Q: What does ML-r2SCAN meta-GGA give for the (201) surface of MgNiPt2 (Cmmm)?
A: The work function is 4.54 eV.

Task: estimate the ML-r2SCAN meta-GGA result for a ScIn3/CdSe(10-10) Schottky junction.
Answer: interface energy -0.35 J/m²

Task: estimate the ML-r2SCAN+rVV10 with HSE06 band edges result for a Zn monovacancy (VZn) in ordered ZnTe0.8Se0.2 (No. 44) (in the growth that favours it most) (remark: further charges may be stable).
Answer: formation energy with Fermi level in mid gap 0.39 eV

Task: estimate the ML-HSE06 hybrid DFT result for a Sc-for-Mg substitution (ScMg) in MgSiAs2 (magnesium silicon arsenide) (No. 33) (remark: further charges may be stable).
Answer: transition level above valence band (0/-1) 2.03 eV

Q: What does ML-r2SCAN meta-GGA give for CrAu7In (No. 12)?
A: The energy of formation is -0.09 eV/atom.

Q: What does ML-r2SCAN meta-GGA give for Rb4HgSnBi2Te2 (No. 12)?
A: The mean lattice thermal conductivity with one isotope of each element at 300 K by the Boltzmann equation in r2SCAN is 0.37 W/(m K).

Q: What does ML-HSE06+SOC give for the interface of In0.1875Al0.1875Ga0.625As with GaSb, (110) orientation, at the in-plane lattice constant of In0.5Ga0.5As (remark: this method failed a lab check)?
A: The hole barrier from the first layer into the second is -0.94 eV.

Q: What does ML-HSE06 hybrid DFT give for Sr on Cs's site in Cs3RbAu4 (Cmcm) (remark: further charges may be stable)?
A: The transition level above valence band (0/-1) is 0.97 eV.

Q: What does ML-r2SCAN meta-GGA give for CaYIr4Si4 (No. 123)?
A: The predicted band gap is 0.00 eV.

Q: What does ML-HSE06 hybrid DFT give for Co(SbF6)2 (No. 2)?
A: The predicted band gap is 4.46 eV.

Q: What does ML-r2SCAN meta-GGA give for Mg3Pd2 (No. 127)?
A: The predicted band gap is 0.00 eV.

Task: estimate the ML-r2SCAN meta-GGA result for the (100) surface of ErHfVSiO8 (I-4m2) (remark: 4f levels left out).
Answer: ionization energy 7.56 eV

Q: What does ML-HSE06 hybrid DFT give for SnTeO4 (No. 15)?
A: The predicted band gap is 3.23 eV.

Task: estimate the ML-r2SCAN+U result for CrGe2O6 (P4/nmm).
Answer: predicted band gap 0.48 eV

Q: What does ML-r2SCAN+rVV10 with HSE06 band edges give for 1L HfSe2 on an Al(110) electrode (remark: this method failed a lab check)?
A: The electron barrier is 0.20 eV.

Q: What does ML-r2SCAN meta-GGA give for ScB12 on Si(111)?
A: The interface energy is 1.32 J/m².

Q: What does ML-r2SCAN+rVV10 give for Ga2O3/ZnO-doped SnO2 glass (9.9 mol% Ga2O3 and 2.2 mol% ZnO) (remark: a learned potential made the glass)?
A: The Young's modulus is 130 GPa.

Q: What does ML-r2SCAN meta-GGA give for the (21-30) face of BaZr2 (No. 194)?
A: The surface energy is 0.61 J/m2.

Task: estimate the ML-r2SCAN meta-GGA result for an isolated Ca impurity in body-centered cubic vanadium metal.
Answer: heat of solution from its element 3.44 eV

Q: What does ML-r2SCAN with HSE06's shift give for La0.73P0.16B0.11O1.25N0.27 glass (remark: a learned potential made the glass; this method failed a lab check)?
A: The predicted Tauc gap is 3.97 eV.

Q: What does ML-HSE06 hybrid DFT give for the (001) face of SrAsO2N (No. 140) (from the bulk band edges)?
A: The ionization energy is 5.56 eV.

Q: What does ML-r2SCAN meta-GGA give for Zr2As2O9 (Cmcm) (temperature: 300)?
A: The mean lattice thermal conductivity with one isotope of each element at 300 K by the Boltzmann equation in r2SCAN is 4.5 W/(m K).

Q: What does ML-r2SCAN meta-GGA give for the (001) surface of ZrV2Se4 (C2/m)?
A: The ionization energy is 4.62 eV.

Task: estimate the ML-r2SCAN+rVV10 result for amorphous Sn46Zr35Si19 oxide (remark: a learned potential made the glass).
Answer: formation energy -2.60 eV/atom